ML-r²SCAN gives SrLiGe3 (I4mm) a bulk modulus B0 of 48.6 GPa.